Properties predicted by machine learning for materials that may not exist (not simulated directly).

Compound  Symmetry  Case  Method  Remark  E_vac − E_VBM [eV]
Zr24RuW7N48 (20-1) surface  #8  -  ML-r2SCAN  -  4.9
HfSnO3 (101) surface  #62  -  ML-r2SCAN+rVV10  -  5.1
IrAs2 (iridium diarsenide)  #205  (100) face  ML-r2SCAN  -  5.2
Cu2CdSnSe2S2 (11-1) surface  #2  -  ML-r2SCAN  -  5.3
SbCoSe3  C2/m  (100) surface  ML-r2SCAN+rVV10  -  5.1
Sc6U4CuO22 (11-20) surface  #174  -  ML-r2SCAN  -  6.5
KY(TeO3)2 (101) surface  #62  -  ML-r2SCAN  -  5.3
SnCd5O4(BO3)2 (110) surface  #62  -  ML-r2SCAN  -  5.8
HfGeO4 (hafnium germanate)  #65  (010) face  ML-r2SCAN  -  7.8
BaZn2As2  Fddd  (012) surface  ML-r2SCAN+rVV10  -  3.7
Tb4AlIn3O12 (010) surface  #7  -  ML-r2SCAN  4f levels left out  6.1
ZrSn15O32 (001) surface  #69  -  ML-r2SCAN  -  7.3